Properties predicted by machine learning

Calculations on substitutional Zr on the P site in monoclinic AsP5 (Cm) (at the defect's most favorable μ limit) with ML-r2SCAN+rVV10 with HSE06 band edges (remark: further charges may be stable) yield a defect formation energy E^f for a mid-gap Fermi level of 2.73 eV.
With ML-DFT-r2SCAN, we obtain for monoclinic Na2DyClO6 (P21/c) an electron band mass of 0.84 m0.
With ML-r2SCAN with HSE06 band edges, we obtain for substitutional Fe on the Cu site in tetragonal Cu3PSe4 (I-42m) (remark: further charges may be stable) a (+1/0) defect level above the top of the valence band of 0.66 eV.
With ML-r2SCAN with HSE06 band edges, we obtain for substitutional N on the S site in tetragonal SrS3 (P-421m) (remark: further charges may be stable) a (0/−1) defect level above the top of the valence band of 1.70 eV.
Calculations on BaSrMg5Zn5Br8O8 (P21) with ML-DFT-r2SCAN yield a κL (avg., isotopically pure, 300 K, r2SCAN-BTE) of 0.80 W/(m K).
With ML-r2SCAN+rVV10 with HSE06 band edges, we obtain for the wolframite-type ZnWO4(010)/t-HfO2(001) interface a valence band offset Ev(ZnWO4) − Ev(HfO2) of 0.02 eV.
Calculations on the scheelite-type CaWO4(001)/monoclinic HfZrO4(001) [ferroelectric hafnia (100)] interface with ML-r2SCAN+rVV10 with HSE06 band edges yield a valence band offset Ev(CaWO4) − Ev(HfZrO4) of -0.54 eV.
Calculations on tetragonal BaHfMg2AlCu2Pt (I-4m2) with ML-DFT-r2SCAN yield a plasma energy of 3.44 eV.
With ML-DFT-r2SCAN, we obtain for crystalline Ni3Ti/a-ZrO2, with 4.5 interfacial O atoms per nm² (remark: a learned potential made the glass; this method failed a lab check) a metal gate effective work function of 4.09 eV.
With ML-DFT-r2SCAN, we obtain for orthorhombic Ba2CeMnO5 (Cmc21) an ε∞ of 4.67.
With ML-r2SCAN+rVV10 with HSE06 band edges, we obtain for the tetragonal BaTe3(001)/kesterite-type Cu2ZnSnS4(100) interface a valence band offset Ev(BaTe3) − Ev(Cu2ZnSnS4) of -0.11 eV.
Calculations on the (1-10) triclinic Zr12As4N12BrF31 surface (P1) with ML-r2SCAN+rVV10 yield a surface energy per unit area of 0.48 J m-2.
With ML-r2SCAN+rVV10 with HSE06 band edges, we obtain for the trigonal MgCl2(0001)/rhombohedral BiI3(0001) interface a valence band offset Ev(MgCl2) − Ev(BiI3) of -2.31 eV.
Calculations on amorphous Al–Ge–As–Te–Se (12 at.% Al, 5 at.% Ge, 19 at.% As, 29 at.% Te and 35 at.% Se) with ML-r2SCAN+D3 (remark: a learned potential made the glass) yield an estimated electronic band gap ignoring tail states of 1.31 eV.
With ML-r2SCAN, quasi-harmonic to first order, we obtain for orthorhombic YZr4N6 (Cmcm) a mean linear thermal expansion coefficient at 300 K from r2SCAN of 6.8 ppm/°C.
Calculations on B2 SmRh(100) grown on B1 LaBi(100) with ML-r2SCAN+rVV10 (remark: this method failed a lab check) yield a work of separation per unit area of 2.51 J m-2.